## Sc in Rh at 500 K
ML-r2SCAN results
Gibbs free energy of grain boundary segregation: -0.49 eV

## Bi in the W matrix (T = 450 K)
ML-r2SCAN results
Gibbs free energy of grain boundary segregation: -2.32 eV

## Ge in the Cu matrix (T = 800 K)
ML-r2SCAN results
Gibbs free energy of grain boundary segregation: -0.38 eV

## V in the Ir matrix (T = 600 K)
ML-r2SCAN results
Gibbs free energy of grain boundary segregation: -0.14 eV

## Sn in Ag at 450 K
ML-r2SCAN results
Gibbs free energy of grain boundary segregation: -0.16 eV

## B in the Al matrix (T = 550 K)
ML-r2SCAN results
Gibbs free energy of grain boundary segregation: -0.82 eV

## Bi in the W matrix (T = 500 K)
ML-r2SCAN results
Gibbs free energy of grain boundary segregation: -2.33 eV

## Ba in Cu at 850 K
ML-r2SCAN results
Gibbs free energy of grain boundary segregation: -2.26 eV